Estimated by a model fitted to DFT

We ran estimated HSE06 on Cl on N's site next to Sc on Si's site in Si2N2O (space group Cmc21) and found that its neutral complex dissociation energy is 3.87 eV.

When substitutional Mo on the Ca site and F substituting for Ca side by side in fluorite CaF2 is calculated with estimated HSE06, the charge-neutral pair binding energy is 3.14 eV.